Approximate values from a learned model for real and hypothetical materials (not calculations):

We ran ML-r2SCAN+rVV10 on CdAl4P4Se (P2_1, no. 4) (temperature: 300) and found that its mean κ_lat at room temperature with no phonon–isotope scattering (r2SCAN phonon BTE) is 11.9 W/(m·K). We ran ML-r2SCAN+rVV10 on Cs4ZnCdSn2Te8 (Cc, no. 9) (temperature: 300) and found that its mean κ_lat at room temperature with no phonon–isotope scattering (r2SCAN phonon BTE) is 0.240 W/(m·K). We ran ML-DFT (r2SCAN) on TaBe4NbN6 (Pm, no. 6) and found that its mean κ_lat at room temperature with no phonon–isotope scattering (r2SCAN phonon BTE) is 18.1 W/(m·K). When SiOF2 (Pnna, no. 52) (at 300 kelvin) is calculated with ML-DFT (r2SCAN), the isotopically pure lattice thermal conductivity is 2.22 W/(m·K). We ran ML-DFT (r2SCAN) on Tl2CdIn2CuTe4Se (P-1, no. 2) (temperature: 300) and found that its mean κ_lat at room temperature with no phonon–isotope scattering (r2SCAN phonon BTE) is 0.33 W/(m·K). We ran ML-DFT (r2SCAN) on LiHgSbO3 (Cc) (at 300 K) and found that its isotopically pure lattice thermal conductivity is 1.70 W/(m·K). We ran ML-DFT (r2SCAN) on CsSb(PO4)2 (P-3, no. 147) (at 300 kelvin) and found that its isotopically pure lattice thermal conductivity is 2.23 W/(m·K). When HeSi21Ge3B12 (R32, no. 155) (temperature: 300) is calculated with ML-DFT (r2SCAN), the mean κ_lat at room temperature with no phonon–isotope scattering (r2SCAN phonon BTE) is 42 W/(m·K). We ran ML-r2SCAN+U on Ni3V2O8 (C2/c) (at 300 K) and found that its isotopically pure lattice thermal conductivity is 8.0 W/(m·K). We ran ML-DFT (r2SCAN) on Ce3HgAlS7 (P6_3, no. 173) (at 300 kelvin) and found that its isotopically pure lattice thermal conductivity is 1.10 W/(m·K). We ran ML-DFT (r2SCAN) on Cd2HgTe3 (Cmce, no. 64) (temperature: 300) and found that its mean κ_lat at room temperature with no phonon–isotope scattering (r2SCAN phonon BTE) is 0.67 W/(m·K). We ran ML-DFT (r2SCAN) on HgMg3Te4 (Pmn21) and found that its mean κ_lat at room temperature with no phonon–isotope scattering (r2SCAN phonon BTE) is 1.94 W/(m·K). We ran ML-r2SCAN+D4 on Rb5NpS6 (C2/m, no. 12) (temperature: 300) and found that its mean κ_lat at room temperature with no phonon–isotope scattering (r2SCAN phonon BTE) is 0.88 W/(m·K). When Rb4Fe4TeMo7O32 (P-1) (at 300 K) is calculated with ML-r2SCAN+U, the isotopically pure lattice thermal conductivity is 0.90 W/(m·K). When Lu4Zr3O12 (P-1, no. 2) (at 300 kelvin) is calculated with ML-DFT (r2SCAN), the isotopically pure lattice thermal conductivity is 4.7 W/(m·K). We ran ML-r2SCAN+rVV10 on strontium monoselenide (R-3m, no. 166) (temperature: 300) and found that its mean κ_lat at room temperature with no phonon–isotope scattering (r2SCAN phonon BTE) is 8.9 W/(m·K).